Estimated by a model fitted to DFT

surrogate r2SCAN+rVV10 run on Ti2O(0001) [P-3m1] grown on ZnS(0001)A [P63mc] (remark: this method failed a lab check: work of separation) finished: work of separation = 2.4 J/m²
surrogate r2SCAN+rVV10 run on SrCuAs(10-12) [P63/mmc] grown on RbPrSe2(0001) [R-3m] finished: work of separation = 0.4 J/m²